BaHg2O2Cl2 (space group No. 127), single Hg ↔ Cl site swap, charge: 0 by ML-r2SCAN -> site-exchange energy for two neighboring atoms 2.56 eV
Er2V2O7 (space group No. 227) by ML-r2SCAN+U -> hole eff. mass 5.7 m0
Nb8Rh (space group No. 139), (101) surface plane by ML-RPBE -> DFT-RPBE adsorption energy E_ads of C 0.79 eV
stack of two NiClSe monolayers by ML-r2SCAN+rVV10 (remark: this method failed a lab check) -> W_sep 0.319 J/m^2
ZnSO4 (space group No. 8) by ML-DD-r2SCANH -> predicted VBM–CBM gap 8.97 eV
ErGa2/BeTe(110) Schottky contact by ML-r2SCAN -> specific interface energy γi 0.13 J/m^2
glassy Ti–B–C–H (26 at.% Ti, 15 at.% B, 24 at.% C and 35 at.% H, density 2.344 g/cm³) by ML-r2SCAN+rVV10 (remark: a learned potential made the glass) -> energy of formation ΔEf -0.22 eV atom⁻¹
Ba2CaMg5P4Os2O22 (space group No. 166) by ML-r2SCAN -> electron effective mass 14.6 m0
amorphous SiO2/HfO2 with an oxide layer of 75% Be and 25% Yb by ML-r2SCAN (remark: a learned potential made the glass; this method failed a lab check; the HfO2 is largely crystalline) -> threshold voltage shift -0.011 V
Li14Pt5B10Ni10 (space group No. 166), (0001) surface plane by ML-r2SCAN+D4 -> γ_surf 0.75 J/m^2
AuAl2(111)/1L-WSi2N4 junction by ML-r2SCAN+rVV10 -> ideal work of separation (unrelaxed) 0.30 J/m^2
glassy aluminum tantalum tungsten oxide (Ta/(Al+Ta+W) = 0.34, W/(Al+Ta+W) = 0.11) by ML-r2SCAN with HSE06's shift (remark: a learned potential made the glass; this method failed a lab check) -> predicted Tauc gap 4.46 eV